According to ML-r2SCAN, cubic HoCu4Ga (space group F-43m, no. 216) has a formation energy from the elements of -0.32 eV per atom. At the ML-r2SCAN level, TiMoP$_2$ (space group Imm2) shows a formation energy from the elements of -0.98 eV per atom.